A fitted model's guesses for known or invented materials (not simulated directly)

Mn₂BiO₅ [P-3c1, No. 165] by ML-r²SCAN+U -> conduction-band effective mass 1.70 m_0